Output of a DFT surrogate for materials that may not exist.

formula & space group & case & theory & remark & result \\
\hline
In2O2(CO3) & #63 & - & ML-r2SCAN meta-GGA & - & hole mass 2.49 m_e \\
Nb5Ta7C8 & R3m & - & ML-r2SCAN meta-GGA & - & formation energy -0.71 eV per atom \\
AlSn3Sb3 & R3m & neutral Al vacancy, Al-rich & ML-r2SCAN+rVV10 & - & formation energy 1.37 eV \\
amorphous Lu0.8Hf0.2O1.6 on Si & - & - & ML-r2SCAN with hybrid band edges, after melting in r2SCAN & this method failed a lab check & electron barrier 1.70 eV \\
Rb3AuO (100)/Cu (100) interface & - & - & ML-r2SCAN+rVV10 & this method failed a lab check & work of separation 1.19 J/m² \\
CdCaHgP2 & #36 & - & ML-r2SCAN meta-GGA & - & static dielectric constant 24.7 \\
BaCrS3 & #14 & - & ML-HSE06 hybrid DFT & - & mean electron effective mass 2.60 electron masses \\
Ni3Sn4–InGaAs2 (001) interface & - & - & ML-r2SCAN with HSE06 band edges & this method failed a lab check & electron barrier 0.01 eV \\
WC (10-10)/Ca2Si (011) interface, coincidence cell 2 & - & - & ML-r2SCAN+rVV10 & this method failed a lab check & work of separation 2.16 J/m² \\
(013) Hf3Fe4P4 surface & #71 & - & ML-r2SCAN meta-GGA & - & surface energy 1.62 J/m² \\
amorphous SiO2/HfO2 gate stack with 50% Eu–50% Ti oxide dipole layer & - & - & ML-r2SCAN meta-GGA & a learned potential made the glass; this method failed a lab check; the HfO2 is largely crystalline & threshold shift -0.224 V \\
(10-17) FeTiO3 surface & #148 & - & ML-r2SCAN meta-GGA & - & surface energy 0.93 J/m² \\
Ta6B3Te3SO2 & #166 & - & ML-r2SCAN+rVV10 & - & shear modulus 46.5 GPa \\
TlSrPa3Si2O13 & P-31m & temperature: 300 & ML-r2SCAN+rVV10 & - & mean lattice thermal conductivity with one isotope of each element at 300 K by the Boltzmann equation in r2SCAN 2.03 W/(m K) \\
In0.75Al0.25As/ZnSe0.75Te0.25 heterojunction (substrate: GaAs(001)) & - & - & ML-HSE06 + spin-orbit coupling & this method failed a lab check & hole barrier from the first layer into the second 0.58 eV \\
ScBO2Se & #36 & 300 K & ML-r2SCAN meta-GGA & - & isotopically pure lattice thermal conductivity 6.4 W/(m K) \\
hafnium titanium strontium oxide glass (Hf0.77Ti0.14Sr0.09O1.91) & - & - & ML-r2SCAN+rVV10 & a learned potential made the glass & Young's modulus 133 GPa \\
Ga4Pd4Ir & #139 & - & ML-r2SCAN meta-GGA & - & formation energy -0.51 eV per atom \\
Co10In3O3 & #189 & - & ML-r2SCAN meta-GGA & - & shear modulus 53 GPa \\
GaCoV3Se8 & R3m & - & ML-r2SCAN meta-GGA & - & mean electron effective mass 3.0 electron masses \\
CsCr(CO3)2 & #148 & - & ML-HSE06 hybrid DFT & - & predicted band gap 4.62 eV \\
BiCo/a-SiO2 interface & - & - & ML-r2SCAN meta-GGA & a learned potential made the glass & unrelaxed work of separation 0.04 J/m² \\
(100) SrLa2Se4 surface & #122 & - & an ML model of the study of adsorption in HSE06 (starting from r2SCAN+rVV10's structures) & - & adsorption energy of CO by HSE06 -0.42 eV \\
SrIn2Ga3CoNi & #8 & - & ML-r2SCAN meta-GGA & - & predicted band gap 0.00 eV \\
tantalum aluminum lanthanum oxide glass (Al/(Ta+Al+La) = 0.28, La/(Ta+Al+La) = 0.26) & - & - & ML-HSE06 hybrid DFT & a learned potential made the glass & predicted gap with tail states 5.09 eV \\
CuC2 & R-3m & (01-12) surface & an ML model of the study of adsorption in HSE06 (starting from r2SCAN's structures) & - & adsorption energy of OH by HSE06 0.92 eV \\
(001) Sr2TmNbO6 surface & #14 & - & ML-r2SCAN meta-GGA & - & surface energy 1.19 J/m² \\
Li2MgCdSbP & #6 & - & ML-r2SCANh & - & formation energy -0.63 eV per atom \\
TiPdGe–BAs (001) interface & - & - & ML-r2SCAN with HSE06 band edges & this method failed a lab check & electron barrier 1.15 eV \\
GaAs/In0.0625Ga0.9375As heterojunction (substrate: Zn0.875Mg0.125Se(110)) & - & - & ML-HSE06 + spin-orbit coupling & this method failed a lab check & hole barrier from the first layer into the second -0.02 eV \\
Bi4Sb2S9 & #15 & - & ML-r2SCAN and r2SCAN+rVV10 & - & static dielectric constant 33.6 \\
TlPbCdBr5 & #14 & - & ML-r2SCAN+rVV10 & - & predicted band gap 3.29 eV \\